Surrogate-model predictions

| formula | space group | case | method | result |
|---|---|---|---|---|
| fluorite CaF2 | - | first-neighbour pair formed by La substituting for Ca and Ti on the Ca sublattice | estimated HSE06 | complex binding energy for total charge +2 -0.18 eV |
| silicon | - | Pt substituting for Si and Cr at an interstitial site on neighbouring sites | ML-estimated HSE06 | binding energy associated with Pt_Si(-1) + Cr_i(+1) → Pt_Si–Cr_i(0) 1.33 eV |
| h-BN | P63/mmc | nearest-neighbor pair of Sc substituting for B and C at a N site | surrogate HSE06 | complex binding energy, C_N(0) + Sc_B(+1) → C_N–Sc_B(+1) 0.86 eV |
| α-quartz GeO2 | - | K on Ge's site next to interstitial Na | ML-estimated HSE06 | Fermi-level-dependent binding energy at the conduction band's bottom 1.89 eV |